Machine-learning estimates, not calculations

[estimated r2SCAN+rVV10] tetragonal calcium peroxide (001) with a tetragonal yttrium pyrogermanate (001) overlayer: work of separation = 1.05 J/m²
[estimated r2SCAN+rVV10] P-6m2 MoP(10-10) on P21/m HfSe3(001) (remark: this method failed a lab check: work of separation): work of separation = 0.47 J/m²
[estimated r2SCAN+rVV10] titanium(0001) on top of B-ended aluminium diboride-structured yttrium diboride (0001) (remark: this method has passed no lab check, and failed one on pairs that react): work of separation = 6.97 J/m²
[estimated r2SCAN+rVV10] Fm-3m DyH2(111) on R-3m RbSmS2(0001) (remark: this method failed a lab check: work of separation): work of separation = 0.1 J/m²
[estimated r2SCAN+rVV10] titanium disilicide (001) (Cmcm) with an orthorhombic yttrium monosilicide (010) overlayer: work of separation = 1.93 J/m²
[estimated r2SCAN+rVV10] zirconium(0001) on top of zircon-structured zirconium silicate (100) (remark: this method failed a lab check: a work of adhesion's change between two substrates): work of separation = 1.86 J/m²
[estimated r2SCAN+rVV10] monoclinic zirconium triselenide (101) with a tetragonal AlGaAs2(100) [zincblende (110)] overlayer: work of separation = 0.48 J/m²
[estimated r2SCAN+rVV10] P42/mnm MoO2(101) on R3c BiAlO3(11-20) (remark: this method failed a lab check: work of separation): work of separation = 1.85 J/m²
[estimated r2SCAN+rVV10] tetragonal zinc tin antimonide (110) with a cubic AuZn(110) overlayer (remark: this method failed a lab check: work of separation): work of separation = 1.26 J/m²
[estimated r2SCAN+rVV10] monoclinic yttrium orthosilicate (10-1) with a trigonal calcium magnesium nitride (0001) overlayer: work of separation = 1.39 J/m²
[estimated r2SCAN+rVV10] orthorhombic copper germanium telluride (010) with a hexagonal Ti2GaN(0001) overlayer: work of separation = 2.71 J/m²
[estimated r2SCAN+rVV10] orthorhombic BiCuS2(001) with a tetragonal molybdenum dioxide (100) overlayer (remark: this method failed a lab check: work of separation): work of separation = 0.34 J/m²
[estimated r2SCAN+rVV10] hexagonal titanium(0001) with a hexagonal Ti2InN(0001) overlayer: work of separation = 4.53 J/m²
[estimated r2SCAN+rVV10] tantalum nitride (10-10) (P-6m2) with a cubic titanium nitride (100) overlayer: work of separation = 3.39 J/m²
[estimated r2SCAN+rVV10] hexagonal ThNi2(10-11) with a cubic gold(110) overlayer: work of separation = 3.02 J/m²
[estimated r2SCAN+rVV10] I4/mcm W5Si3(101) on Fm-3m LiI(110) (remark: this method failed a lab check: work of separation): work of separation = 0.7 J/m²
[estimated r2SCAN+rVV10] tetragonal Nb5Te4(110) with a cubic bismuth iridate (100) overlayer: work of separation = 1.23 J/m²
[estimated r2SCAN+rVV10] P63/mmc CuScO2(10-10) on F-43m BP(110): work of separation = 1.14 J/m²
[estimated r2SCAN+rVV10] hexagonal Zr5Si3(10-10) with a hexagonal zinc(0001) overlayer: work of separation = 2.94 J/m²
[estimated r2SCAN+rVV10] orthorhombic tungsten ditelluride (001) with a hexagonal ruthenium(10-10) overlayer: work of separation = 1.82 J/m²
[estimated r2SCAN+rVV10] CuAu(101) on HfC(001) (rock salt structure) (remark: this method has passed no lab check, and failed one on pairs that react): work of separation = 2.13 J/m²
[estimated r2SCAN+rVV10] lead(111) on top of lithium niobate-structured lithium tantalate (11−20) (remark: this method failed a lab check: a work of adhesion's change between two substrates): work of separation = 0.43 J/m²
[estimated r2SCAN+rVV10] Fd-3m TiW(111) [bcc (111)] on I41/amd YSi2(101): work of separation = 4.36 J/m²
[estimated r2SCAN+rVV10] P63/mmc BaAgSb(10-10) on Fm-3m Li2Se(110): work of separation = 0.44 J/m²
[estimated r2SCAN+rVV10] hexagonal vanadium aluminum carbide (0001) with a cubic trimolybdenum silicide (110) overlayer: work of separation = 5.01 J/m²
[estimated r2SCAN+rVV10] Im-3m W(111) on P6/mmm SrPd5(0001): work of separation = 4.62 J/m²
[estimated r2SCAN+rVV10] cubic TiRu(100) with a cubic SrTl(110) overlayer: work of separation = 2.54 J/m²
[estimated r2SCAN+rVV10] rhodium(001) on top of orthorhombic perovskite-structured yttrium orthoaluminate (100) (remark: this method failed a lab check: a work of adhesion's change between two substrates): work of separation = 1.64 J/m²
[estimated r2SCAN+rVV10] I4/mmm TiAl3(001) on R-3m TlBiS2(10-14) (remark: this method failed a lab check: work of separation): work of separation = 2.14 J/m²
[estimated r2SCAN+rVV10] Pm-3m SmRh(110) on Pnma LaYO3(100) (remark: this method failed a lab check: work of separation): work of separation = 1.78 J/m²
[estimated r2SCAN+rVV10] orthorhombic bismuth trifluoride (100) with a rhombohedral antimony(0001) overlayer (remark: this method failed a lab check: work of separation): work of separation = 0.35 J/m²
[estimated r2SCAN+rVV10] trigonal CaIr2P2(10-10) with an orthorhombic FeAl6(001) overlayer (remark: this method failed a lab check: work of separation): work of separation = 2.64 J/m²